# Neural-network predictions for known or invented materials (not simulated directly)

Calculations on a-Mo<sub>59</sub>Ge<sub>20</sub>Te<sub>21</sub> (at.%) with ML-r²SCAN with HSE06's shift (remark: a learned potential made the glass; this method failed a lab check) yield an estimated Tauc gap of 2.2 eV. Calculations on a Co(0001) contact to 1L MoSi<sub>2</sub>N<sub>4</sub> with ML-r²SCAN+rVV10 with HSE06 band edges (remark: this method failed a lab check) yield an electron barrier of 0.4 eV. With ML-DFT-r2SCAN, we obtain for dilute-limit Ir incorporation in bcc Ti a heat of solution from its element of -2.1 eV. Calculations on monoclinic Na<sub>8</sub>Tl<sub>3</sub>HgBr<sub>11</sub>Cl<sub>2</sub> (space group C2/m, no. 12) with ML-r²SCAN and r²SCAN+rVV10 yield an electronic permittivity of 3.4. With ML-DFT-HSE06, we obtain for lanthanum-site aluminum (Al<sub>La</sub>) in monoclinic La<sub>4</sub>N<sub>2</sub>Se<sub>3</sub> (space group C2/c, no. 15) (remark: further charges may be stable) a transition level above valence band (+1/0) of 0.4 eV. Calculations on trigonal CsInSnBr<sub>6</sub> (space group P312, no. 149) with ML-r²SCAN and r²SCAN+rVV10 yield a static dielectric constant of 8. Calculations on hexagonal V<sub>5</sub>Cu<sub>5</sub>Sn<sub>3</sub> (space group P6<sub>3</sub>/m, no. 176) with ML-DFT-r2SCAN yield a bulk modulus of 114 GPa. With ML-r²SCAN+rVV10, we obtain for rhombohedral Ca<sub>8</sub>SnGe<sub>3</sub>N<sub>12</sub> (space group R-3m, no. 166) a bulk modulus of 124 GPa. With ML-r²SCAN+rVV10, we obtain for the (0001) surface of rhombohedral Cd<sub>6</sub>WS<sub>6</sub>F<sub>6</sub> (space group R-3, no. 148) an ionization energy of 6.6 eV. With ML-DFT-r2SCAN, we obtain for a neutral N vacancy in MgTa2N4 (space group P63mc) (N-rich) a formation energy of 2.6 eV. With ML-r²SCAN with HSE06's shift, we obtain for amorphous Bi46Te34Ga20 oxide (remark: a learned potential made the glass; this method failed a lab check) an estimated Tauc gap of 3.5 eV. With ML-r²SCAN+rVV10, we obtain for a ZrSiS contact to 1L GeSe a unrelaxed work of separation of 0.4 J/m². Calculations on Li2AgAlAs2 (space group I-42d) (at 300 K) with ML-DFT-r2SCAN yield an isotopically pure lattice thermal conductivity of 1.9 W/(m K). Calculations on a-(Ga<sub>2</sub>O<sub>3</sub>)<sub>0.6</sub>(GeO<sub>2</sub>)<sub>0.336</sub>(BaO)<sub>0.064</sub> with ML-r²SCAN+rVV10 (remark: a learned potential made the glass) yield a Young's modulus of 97 GPa. With ML-DFT-r2SCAN, we obtain for a-P<sub>0.43</sub>Al<sub>0.24</sub>Zr<sub>0.18</sub>Sr<sub>0.15</sub>O<sub>0.893</sub>N<sub>0.701</sub> (remark: a learned potential made the glass) a static dielectric constant of 11. Calculations on orthorhombic BaWO<sub>4</sub> (space group Cmc2<sub>1</sub>, no. 36) with ML-DFT-HSE06 yield an estimated band gap of 4.0 eV. Calculations on K2CdSiTe3S (space group Cm) with ML-DFT-r2SCAN yield a formation energy of -0.8 eV/atom. With ML-r²SCAN+rVV10, we obtain for orthorhombic SrIn<sub>2</sub>Se<sub>4</sub> (space group Pnma, no. 62) a formation energy of -1.2 eV/atom. With ML-DFT-r2SCAN, we obtain for cubic Fe<sub>3</sub>Yb<sub>4</sub>Cd (space group Im-3m, no. 229) a shear modulus of 27 GPa. Calculations on MgFe17Co4Bi (space group Amm2) with ML-DFT-r2SCAN yield a plasma frequency of 3.9 eV. Calculations on tetragonal La<sub>2</sub>PdAl<sub>7</sub> (space group I4<sub>1</sub>md, no. 109) with ML-DFT-r2SCAN yield a bulk modulus of 83 GPa. With ML-r²SCAN with HSE06 band edges, we obtain for boron-site beryllium (Be<sub>B</sub>) in monoclinic Al<sub>7</sub>BN<sub>8</sub> (space group Cm, no. 8) (remark: further charges may be stable) a transition level above valence band (0/-1) of 1.0 eV. With ML-DFT-r2SCAN, we obtain for hexagonal TlBi<sub>2</sub> (space group P6/mmm, no. 191) a bulk modulus of 41 GPa. Calculations on Fm-3m NaBr(110) on Pca21 ZrO2(110) with ML-r²SCAN+rVV10 (remark: this method failed a lab check) yield a work of separation of 0.8 J/m². With ML-DFT-r2SCAN, we obtain for rhombohedral MgCoNiAs<sub>2</sub> (space group R-3m, no. 166) a shear modulus of 40 GPa. Calculations on the InAsP (81.25% P)/GaAsSb (50% Sb) heterojunction on In<sub>0.75</sub>Al<sub>0.25</sub>P(001) with ML-HSE06 with spin–orbit coupling (remark: this method failed a lab check) yield an electron barrier from the first layer into the second of 0.3 eV. With ML-r²SCAN+rVV10, we obtain for Fr8H6Br4 (space group P-1) a shear modulus of 5 GPa. With ML-r²SCAN and r²SCAN+rVV10, we obtain for triclinic CsYMgSe<sub>3</sub> (space group P1, no. 1) a static dielectric constant of 10. With ML-DFT-r2SCAN, we obtain for crystalline Zr<sub>3</sub>MoN<sub>4</sub> on an amorphous HfO<sub>2</sub> substrate, with 2 O/nm² at the interface (remark: a learned potential made the glass) a unrelaxed work of separation of 4.2 J/m². With ML-r²SCAN+rVV10, we obtain for the (31-1) surface of monoclinic AgGaOS (space group Cc, no. 9) a surface energy of 0.8 J/m2. With ML-DFT-r2SCAN, we obtain for hexagonal SrAgSb (space group P-6m2, no. 187) a mean linear thermal expansion at 300 K of 16 ppm/K. With an ML model of a learned potential, we obtain for a-Si<sub>0.49</sub>Mg<sub>0.44</sub>Ti<sub>0.07</sub>O<sub>0.897</sub>N<sub>0.442</sub> a density of 2.8 g/cm³.